Estimates for ideal, clean interfaces

With ML-r²SCAN+rVV10, we obtain for a film of cubic ZrIr3(100) on tetragonal MoO2(100) an interface separation energy of 2.65 J/m^2.
With ML-r²SCAN+rVV10, we obtain for a film of orthorhombic TiSi(110) on cubic BaZrO3(110) (remark: this method failed a lab check: work of separation) an interface separation energy of 1.85 J/m^2.
With ML-r²SCAN+rVV10, we obtain for P21/m HfSe3(001) on Cmc21 Gd3GaO6(110) an interface separation energy of 0.58 J/m^2.
Calculations on a film of tetragonal MoO2(101) on MgCu2-type YNi2(111) with ML-r²SCAN+rVV10 yield an interface separation energy of 3.33 J/m^2.
With ML-r²SCAN+rVV10, we obtain for a film of rutile-type IrO2(110) on cubic NiAl(110) an interface separation energy of 3 J/m^2.
Calculations on a film of FeB-type TiB(101) on tetragonal Pt2Si(100) with ML-r²SCAN+rVV10 yield an interface separation energy of 4.43 J/m^2.
Calculations on a film of antifluorite Rh2P(111) on orthorhombic VB(010) with ML-r²SCAN+rVV10 yield an interface separation energy of 4.01 J/m^2.
Calculations on Pt(001) on TaSi2(0001) (C40 type) with ML-r²SCAN+rVV10 (remark: this method has passed no lab check, and failed one on pairs that react) yield a work of interfacial separation per unit area of 5.2 J/m^2.